Estimated by a model fitted to DFT

Formula	Method	Work of separation [J/m^2]
trigonal ThCu2P2 (10-11) grown on trigonal MgCl2 (0001)	ML-predicted r2SCAN+rVV10	0.28
P63/mmc Al5C3N(0001) on R-3m RbHoSe2(0001)	ML-predicted r2SCAN+rVV10	0.21